Estimates, from a fitted model

Columns: ML-estimated formation enthalpy [eV per atom]; ML-estimated atomic volume [Å³]
TiMn: -0.27, 14.0
CLa2O4: -3.13, 15.0
Ga9Pd13: -0.67, 14.6
Mn0.1Cu0.9Cr2S4: -0.80, 17.1
NaAs2: -0.32, 25
Cs3Rb2H9Pd2: -0.34, 22
Na4Cu2HgF10: -2.33, 12.8
Li3SmSb10O28: -1.87, 11.6
Na2FeO2Br: -1.76, 17.4
Sb5Pb3: -0.06, 31
KBrO2F2: -1.14, 17.4
cubic CeC (Fm-3m): -0.48, 18.7
KS2: -0.80, 27
Ta0.97S0.03Ga0.99: -0.31, 16.2
CsRbNaErCl6: -2.45, 31
KAl2V3O11: -2.69, 13.4
Tl2NdOsOF7: -2.53, 16.4
Yb2Eu3Ta3O15: -3.51, 12.7
Ag2PdO3: -0.30, 12.7
AuPd2: -0.05, 15.4
Cd3I9Pr: -0.95, 39
GdFe: -0.05, 21
Ru2S3: -0.56, 15.1
Bi2Se2.02Te0.98: -0.25, 30